Compound & Functional & Remark & Formation energy [eV atom⁻¹] \\
\hline
amorphous S0.74Te0.15Ge0.11 & ML-r2SCAN+rVV10 & a learned potential made the glass & 0.0 \\
amorphous Zn72La20Si8 oxynitride with 26% N & ML-r2SCAN+rVV10 & a learned potential made the glass & -1.8 \\
amorphous Ti0.66Ta0.19Pb0.15Ox & ML-r2SCAN+rVV10 & a learned potential made the glass & -3.1 \\
amorphous Sc0.64Sb0.36 & ML-r2SCAN+rVV10 & a learned potential made the glass & -0.7 \\
Si₀.₇₇₅C₀.₂₂₅:H glass (20 at.% H, 1.937 g/cc) & ML-r2SCAN+rVV10 & a learned potential made the glass & 0.3 \\
amorphous Co72Sr28 oxynitride with 52% N & ML-r2SCAN+rVV10 & a learned potential made the glass & -1.0 \\
amorphous hafnium strontium silicon oxynitride (Hf0.83Sr0.12Si0.05O0.807N0.715) & ML-r2SCAN+rVV10 & a learned potential made the glass & -2.7 \\
amorphous Hf0.62Al0.27Ti0.11Ox & ML-r2SCAN+rVV10 & a learned potential made the glass & -3.6 \\
amorphous Ta0.66Bi0.2W0.09Al0.05Ox & ML-r2SCAN+rVV10 & a learned potential made the glass & -2.7 \\
amorphous Al0.37Bi0.27Hf0.19Y0.17Ox & ML-r2SCAN+rVV10 & a learned potential made the glass & -3.0 \\
amorphous hafnium silicon lanthanum oxynitride (Hf0.43Si0.32La0.25O1.685N0.127) & ML-r2SCAN+rVV10 & a learned potential made the glass & -3.4 \\
amorphous Se0.6S0.25Al0.15 & ML-r2SCAN+rVV10 & a learned potential made the glass & -0.2 \\
amorphous Si30Ge26Ti22Ta22 oxide & ML-r2SCAN+rVV10 & a learned potential made the glass & -2.7 \\
amorphous zirconium lanthanum oxynitride (Zr0.54La0.46O0.708N0.708) & ML-r2SCAN+rVV10 & a learned potential made the glass & -2.6 \\
amorphous Sn0.36Ga0.33Si0.24Al0.07Ox & ML-r2SCAN+rVV10 & a learned potential made the glass & -2.2 \\
amorphous silicon calcium oxynitride (Si0.97Ca0.03O1.457N0.342) & ML-r2SCAN+rVV10 & a learned potential made the glass & -2.5 \\
amorphous Si0.63B0.22Li0.08P0.07Ox & ML-r2SCAN+rVV10 & a learned potential made the glass & -2.8 \\
amorphous Fe0.8Si0.13Ta0.07 & ML-r2SCAN & a learned potential made the glass & 0.0 \\
amorphous Lu63Al37 oxide & ML-r2SCAN+rVV10 & a learned potential made the glass & -3.6 \\
amorphous Si0.41Zr0.24Ti0.2Al0.15Ox & ML-r2SCAN+rVV10 & a learned potential made the glass & -3.2 \\
amorphous Ge0.53Se0.21Te0.18In0.08 & ML-r2SCAN+rVV10 & a learned potential made the glass & 0.0 \\
amorphous silicon calcium oxynitride (Si0.82Ca0.18O0.219N1.068) & ML-r2SCAN+rVV10 & a learned potential made the glass & -1.5 \\
amorphous Al58Zr23In19 oxynitride with 39% N & ML-r2SCAN+rVV10 & a learned potential made the glass & -2.3 \\
amorphous Te0.69Ag0.31 & ML-r2SCAN+rVV10 & a learned potential made the glass & 0.0 \\
amorphous Ba80Ge14Zr6 oxide & ML-r2SCAN+rVV10 & a learned potential made the glass & -2.9 \\
amorphous Se0.45Nb0.31S0.17Te0.07 & ML-r2SCAN+rVV10 & a learned potential made the glass & -0.7 \\
amorphous Ti0.62Lu0.23Si0.15Ox & ML-r2SCAN+rVV10 & a learned potential made the glass & -3.4 \\
amorphous Si72Y28 oxynitride with 27% N & ML-r2SCAN+rVV10 & a learned potential made the glass & -2.7 \\
amorphous Fe53Si47 oxynitride with 22% N & ML-r2SCAN+rVV10 & a learned potential made the glass & -2.1 \\
amorphous Ge0.42Ta0.34Sb0.2Sn0.04 & ML-r2SCAN+rVV10 & a learned potential made the glass & 0.1 \\
amorphous S0.49Ge0.28Sb0.12Te0.11 & ML-r2SCAN+rVV10 & a learned potential made the glass & -0.2 \\
amorphous Co0.84B0.11Zr0.05 & ML-r2SCAN & a learned potential made the glass & 0.0 \\